Predictions of a model fitted to DFT (not calculations):

Compound; Space group; Case; Theory; Remark; Result
amorphous Hf65Zr23La10Y2 oxide; -; -; ML-r²SCAN; a learned potential made the glass; εs 20.9
PbTiO3/K0.5Na0.5TaO3 heterojunction, coherently strained to (001)-oriented NaNbO3; -; -; an ML model of a dielectric-dependent hybrid with spin–orbit coupling; this method failed a lab check; CBM of the second layer relative to the first layer 0.27 eV
ZnTe/Al0.25Ga0.75Sb heterojunction, coherently strained to (001)-oriented AlSb; -; -; ML-HSE06 with spin–orbit coupling; this method failed a lab check; CBM of the second layer relative to the first layer -0.45 eV
Sb(0001)/Y2Si2O7(111) (thortveitite type); -; -; ML-r2SCAN+rVV10 with HSE06 band edges; -; Ec − EF at the interface 3.27 eV
FeGe/Si(111) interface, with Sn segregated at the interface; -; -; ML-r²SCAN; -; areal energy density of the interface 1.12 J/m^2
La6AlSi3Te3; P1; -; ML-r2SCAN+rVV10; -; shear modulus 31.4 GPa
film of PbTc on amorphous ZrO2; -; -; ML-r²SCAN; "a learned potential made the glass; this method failed a lab check"; effective workfunction Φ_eff 4.17 eV
Ir15Os3Mn14; Pm; -; ML-r²SCAN; -; estimated band gap 0.00 eV
Co2ScP2; I4/mmm; (001) face; ML-r²SCAN; -; work function φ 3.01 eV
non-crystalline Se0.43As0.31Ge0.26; -; -; ML-r2SCAN+rVV10; a learned potential made the glass; ρ 4.53 g/cm^3
MgCa3Se4; P4/mmm; -; ML-r2SCAN+rVV10; -; average lattice thermal conductivity κL at 300 K without isotope scattering (Boltzmann transport equation, r2SCAN) 5.2 W/(m K)
TiAs2O7; C2/c; Al on Ti's site; ML-r2SCAN with HSE06 band edges; further charges may be stable; E(−/0) - E_VBM 1.24 eV